| Formula | Symmetry | Functional | Effective mass of holes in the c direction [m_0] |
|---|---|---|---|
| orthorhombic PaCa$_2$RbO$_5$ | Immm, no. 71 | ML-r2SCAN | 5.2 |
| trigonal WPbSrO$_6$ | P312, no. 149 | ML-r2SCAN | 6.1 |
| hexagonal Cr$_3$KSe$_3$ | P6$_3$/m, no. 176 | ML-r2SCAN | 2.35 |
| hexagonal Ru$_2$ZnSr$_3$O$_9$ | P6$_3$/mmc, no. 194 | ML-r2SCAN | 6.7 |
| triclinic ScSbTeMo$_2$Se$_4$ | P-1, no. 2 | ML-r2SCAN | 1.03 |
| Cd4ZnO5 | R3m | ML-r2SCAN | 4.3 |
| tetragonal ZrNa$_2$IBr$_5$ | I4/mmm, no. 139 | ML-r2SCAN+rVV10 | 0.85 |
| tetragonal IrRaK$_2$O$_4$ | I-4m2, no. 119 | ML-r2SCAN | 14.4 |
| Ni2WSe3O11 | Cm | ML-r2SCAN | 8.1 |
| Mg7Ge8O22F2 | Pnnm | ML-r2SCAN | 5.8 |
| rhombohedral BiBaN$_3$ | R-3, no. 148 | ML-r2SCAN | 1.85 |
| orthorhombic Mn$_3$Ba$_2$CsH$_{20}$ | Cmcm, no. 63 | ML-r2SCAN | 8.5 |
| monoclinic Bi$_2$Cr$_4$ZnCaO$_{16}$ | P2$_1$/c, no. 14 | ML-r2SCAN+U | 6.8 |
| rhombohedral CsClF$_6$ | R-3m, no. 166 | ML-r2SCAN | 7.6 |
| tetragonal cesium peroxide | P4$_2$/mnm, no. 136 | ML-r2SCAN | 3.5 |
| orthorhombic ZrCuNaSe$_3$ | Pnma, no. 62 | ML-r2SCAN | 1.92 |
| orthorhombic NbAsO$_4$ | Pnna, no. 52 | ML-r2SCAN | 4.6 |
| trigonal ZnLaIO$_6$ | P312, no. 149 | ML-r2SCAN | 5.7 |
| Rb3RhO3 | Cmcm | ML-r2SCAN+rVV10 | 10.1 |
| CaSc3AsO7 | P21/m | ML-r2SCAN+U | 3.5 |
| monoclinic C$_{15}$H$_{15}$BrN$_4$ | P2$_1$/m, no. 11 | ML-r2SCAN+rVV10 | 4.6 |
| Sc2HfSe5 | Cmcm | ML-r2SCAN | 0.35 |
| orthorhombic C$_{18}$H$_{10}$MoN$_6$Zn | Pnnm, no. 58 | ML-r2SCAN+rVV10 | 1.87 |
| monoclinic Y$_3$Pm$_3$Te$_4$Br$_{10}$ | P2$_1$/c, no. 14 | ML-r2SCAN+rVV10 | 1.17 |
| monoclinic OsAlBa$_2$O$_6$ | C2/c, no. 15 | ML-r2SCAN | 4.2 |
| orthorhombic Ga$_7$H$_8$P$_2$O$_3$ | Pnma, no. 62 | ML-r2SCAN+rVV10 | 3.4 |
| orthorhombic Rb$_2$SiCl$_6$ | Pmma, no. 51 | ML-r2SCAN+rVV10 | 5.0 |
| monoclinic ZnO$_3$ | P2/m, no. 10 | ML-r2SCAN | 2.54 |
| orthorhombic Sb$_4$H$_{10}$ClN | Pnma, no. 62 | ML-r2SCAN+rVV10 | 1.47 |
| orthorhombic RhBa$_4$AsO$_8$ | Cmmm, no. 65 | ML-r2SCAN | 4.6 |
| tetragonal CuTaO$_4$ | I4$_1$md, no. 109 | ML-r2SCAN+U | 1.83 |
| triclinic SnSc$_2$H$_3$SeBr$_9$ | P-1, no. 2 | ML-r2SCAN+rVV10 | 2.43 |